Estimates for ideal, clean interfaces

formula	functional	work of separation per unit area [J/m^2]
indium(110) with a scandium monoselenide (100) overlayer	surrogate r2SCAN+rVV10	0.8